Estimated by a model fitted to DFT

hexagonal MoS₂(0001)/cubic Ar(111) junction by ML-r2SCAN+rVV10 => W_sep 0.15 J/m^2
CsCl-type TiTc(100)/rhombohedral Al₂O₃(011̄2) junction by ML-r2SCAN+rVV10 (remark: this method failed a lab check: work of separation) => W_sep 1.59 J/m^2
hexagonal BaAg₅(0001)/antifluorite Na₂Te(111) junction by ML-r2SCAN+rVV10 (remark: this method failed a lab check: work of separation) => W_sep 0.49 J/m^2
face-centered cubic Ag(110)/tetragonal TiAlN₂(001) [rock salt (100)] junction by ML-r2SCAN+rVV10 => W_sep 1.69 J/m^2
P4/nmm BiOF(001) on Pnma Sb2S3(100) by ML-r2SCAN+rVV10 => W_sep 0.23 J/m^2
cubic TmAu(100)/cubic Ge(100) junction by ML-r2SCAN+rVV10 (remark: this method failed a lab check: work of separation) => W_sep 2.63 J/m^2
cubic TmMg(100)/FeB-type ZrGe(110) junction by ML-r2SCAN+rVV10 => W_sep 2.63 J/m^2
cubic Laves phase YPt₂(110)/tetragonal BaSrTi₂O₆(100) [perovskite (110)] junction by ML-r2SCAN+rVV10 (remark: this method failed a lab check: work of separation) => W_sep 1.93 J/m^2